Machine-learning estimates, not calculations

At the ML-estimated r2SCAN+rVV10 level, TaB(010) (Cmcm) on top of SnSb2Te4(0001) (R-3m) (remark: this method failed a lab check: work of separation) shows a work of separation of 2.88 J/m².
According to ML-estimated r2SCAN+rVV10, Pnnm FeSe2(010) on Fd-3m ZnRh2O4(110) has a work of separation of 1.96 J/m².
According to ML-estimated r2SCAN+rVV10, Y2BiO2(101) (I4/mmm) on top of Ni3Sn4(20-1) (C2/m) has a work of separation of 1.62 J/m².
According to ML-estimated r2SCAN+rVV10, Pm-3n Mo3Si(100) on P42/nmc HfO2(001) (remark: this method failed a lab check: work of separation) has a work of separation of 1.81 J/m².
At the ML-estimated r2SCAN+rVV10 level, WSi2(101) (I4/mmm) on top of NbP(101) (I41md) shows a work of separation of 3.1 J/m².
At the ML-estimated r2SCAN+rVV10 level, VIr3(111) (Pm-3m) on top of Ir(100) (Fm-3m) shows a work of separation of 5.74 J/m².
According to ML-estimated r2SCAN+rVV10, PtSe2(0001) (P-3m1) on top of Sc5Si3(10-10) (P63/mcm) has a work of separation of 1.97 J/m².
According to ML-estimated r2SCAN+rVV10, LaPb3(111) (Pm-3m) on top of PtTe(0001) (R-3m) has a work of separation of 0.98 J/m².
At the ML-estimated r2SCAN+rVV10 level, Pb(001) on W5Si3(101) (W5Si3 structure) (remark: this method has passed no lab check, and failed one on pairs that react) shows a work of separation of 1.9 J/m².
At the ML-estimated r2SCAN+rVV10 level, I4/mcm W5Si3(101) on P-31m Ta2N(11-2-1) shows a work of separation of 4.6 J/m².
According to ML-estimated r2SCAN+rVV10, Zr2InN(10-10) (P63/mmc) on top of Ni(111) (Fm-3m) has a work of separation of 2.45 J/m².
At the ML-estimated r2SCAN+rVV10 level, a Mg(0001)/matlockite-type LaOBr(001) stack (remark: this method failed a lab check: a work of adhesion's change between two substrates) shows a work of separation of 0.2 J/m².
According to ML-estimated r2SCAN+rVV10, Ta2C(0001) (P-3m1) on top of Sc3InN(111) (Pm-3m) has a work of separation of 4.45 J/m².
At the ML-estimated r2SCAN+rVV10 level, an In(101)/lithium niobate-type LiTaO3(10−10) stack (remark: this method failed a lab check: a work of adhesion's change between two substrates) shows a work of separation of 0.44 J/m².
According to ML-estimated r2SCAN+rVV10, K2Te(110) (Fm-3m) on top of MgV2O6(001) (C2/m) has a work of separation of 0.51 J/m².
According to ML-estimated r2SCAN+rVV10, HoTl(100) (Pm-3m) on top of Be(10-10) (P63/mmc) has a work of separation of 2.87 J/m².
According to ML-estimated r2SCAN+rVV10, Na(110) on SiC(110) (zinc blende structure) (remark: this method failed its lab check) has a work of separation of 1.17 J/m².
According to ML-estimated r2SCAN+rVV10, Cs2PbCl6(100) (Fm-3m) on top of Bi2Te2Se(0001) (R-3m) has a work of separation of 0.12 J/m².
At the ML-estimated r2SCAN+rVV10 level, Sn(100) (I41/amd) on top of CsCl(110) (Pm-3m) (remark: this method failed a lab check: work of separation) shows a work of separation of 0.26 J/m².
According to ML-estimated r2SCAN+rVV10, Ir2Si(010) (Pnma) on top of BaZrO3(110) (Pm-3m) (remark: this method failed a lab check: work of separation) has a work of separation of 1.56 J/m².
At the ML-estimated r2SCAN+rVV10 level, Fe4N(111) (Pm-3m) on top of Cd(0001) (P63/mmc) shows a work of separation of 2.37 J/m².
According to ML-estimated r2SCAN+rVV10, Ir3Ge7(110) (Im-3m) on top of NiB(010) (Cmcm) has a work of separation of 2.26 J/m².
According to ML-estimated r2SCAN+rVV10, TiSi2(010) (Cmcm) on top of TaON(100) (P21/c) (remark: this method failed a lab check: work of separation) has a work of separation of 2.25 J/m².
At the ML-estimated r2SCAN+rVV10 level, ThNi2(10-11) (P6/mmm) on top of Mg3NF3(100) (Pm-3m) (remark: this method failed a lab check: work of separation) shows a work of separation of 1.2 J/m².